Estimates, from a fitted model

compound | ML-estimated characteristic Debye temperature [kelvin]
Cu20TeMo4 310
Nb0.78Ta0.22 260
PdMgP 290
Ta1.4V5.6Ru3B8 640
Cr3Cd2O9 350
Fe2AlNb 580
Ge0.1Pb0.6Se0.9S0.4 160
SrTe3P 160
Zr2Ni0.52Fe0.48 230
Nd0.7Tb0.3Sb (Fm-3m) 230
Cs3NaH4 160
BaH2Bi2 160
LaSeAsO 250
GaPtS 320
V2Ti 290
La4CPd 180
GaOCl 280
Lu3Si2Ni 300
Lu2Te3 (R-3c) 180
AuPt5S 200
Ir2TaSi2 260
BaRu2P2 320
SmSe8In4 200
ZnFe2Ge2 380